Ba8RhCu2 in C2/m
functional: ML-r2SCAN
electrical resistivity times electron MFP: 54.6 ×10⁻¹⁶ Ω m²